A fitted model's guesses for known or invented materials (not calculations):

When zinc indium tin oxide glass (Zn$_{0.42}$In$_{0.41}$Sn$_{0.17}$O$_{1.375}$) is calculated with ML-r2SCAN (remark: a learned potential made the glass), the static k value is 15.1.